Estimates, from a fitted model

The ML-estimated cell parameter a of Ta3AlS6 (No. 182) is usually quoted as 6.17 Å.

The ML-estimated band gap energy of SbSeF (space group Pnma) is usually quoted as 2.15 electron volts.

The ML-estimated melting temperature T_m of ReTe2Br12 is usually quoted as 683 kelvins.

The ML-estimated cell parameter a of TmScSb (No. 139) is usually quoted as 4.21 Å.

The ML-estimated C_44 of V2PdO6 is usually quoted as 26.4 GPa.

The ML-estimated cell parameter a of DyP2Ag (No. 129) is usually quoted as 3.37 Å.

The ML-estimated melting temperature T_m of GaZnPt2 is usually quoted as 1428 kelvins.

The ML-estimated atomic volume Ω of HfS1.95Te0.05 is usually quoted as 23 Å³.